# Learned estimates of DFT results for materials that may not exist (not first-principles results)

1. In0.375Al0.375Ga0.25As0.625P0.375/In0.8125Al0.1875As0.5P0.5 on In0.75Al0.25As(001): ML-HSE06 + SOC (remark: this method failed a lab check) electron barrier from the first layer into the second -0.21 eV
2. MgS1−xTex (x = 0.25)/MgS1−xSex (x = 0.75) interface (substrate: InP(110)): ML-HSE06 + SOC (remark: this method failed a lab check) electron barrier from the first layer into the second -0.06 eV
3. In0.375Ga0.625As/Al0.875Ga0.125As on AlP0.625Sb0.375(001): ML-HSE06 + SOC (remark: this method failed a lab check) electron barrier from the first layer into the second 0.56 eV
4. In0.3125Ga0.6875As0.625P0.375/In0.0625Al0.9375As0.9375P0.0625 interface (substrate: GaAs(001)): ML-HSE06 + SOC (remark: this method failed a lab check) electron barrier from the first layer into the second 0.20 eV
5. GaAs1−xPx (x = 0.0625)/In0.3125Al0.375Ga0.3125As interface (substrate: GaAs(110)): ML-HSE06 + SOC (remark: this method failed a lab check) electron barrier from the first layer into the second 0.09 eV
6. In0.375Ga0.625As0.9375Sb0.0625/Cd0.125Mg0.875Se0.9375Te0.0625 on InP(001): ML-HSE06 + SOC (remark: this method failed a lab check) electron barrier from the first layer into the second 0.87 eV
7. InxGa1−xAs (x = 0.125)/In0.3125Al0.6875As0.625P0.375 interface (substrate: GaAs(001)): ML-HSE06 + SOC (remark: this method failed a lab check) electron barrier from the first layer into the second 0.32 eV
8. In0.75Ga0.25As0.75P0.25/CdS0.625Te0.375 on AlP(001): ML-HSE06 + SOC (remark: this method failed a lab check) electron barrier from the first layer into the second -0.18 eV
9. CdS1−xSex (x = 0.0625)/InxAl1−xAs (x = 0.4375) interface (substrate: GaAs(001)): ML-HSE06 + SOC (remark: this method failed a lab check) electron barrier from the first layer into the second 0.85 eV
10. InxAl1−xSb (x = 0.3125)/In0.0625Ga0.9375P0.0625Sb0.9375 interface (substrate: In0.875Al0.125As(110)): ML-HSE06 + SOC (remark: this method failed a lab check) electron barrier from the first layer into the second -0.22 eV
11. InP/InxAl1−xAs (x = 0.25) interface (substrate: GaAs(001)): ML-HSE06 + SOC (remark: this method failed a lab check) electron barrier from the first layer into the second 0.38 eV
12. InxGa1−xAs (x = 0.5)/InxGa1−xAs (x = 0.8125) interface (substrate: In0.8125Ga0.1875P(001)): ML-HSE06 + SOC (remark: this method failed a lab check) electron barrier from the first layer into the second -0.17 eV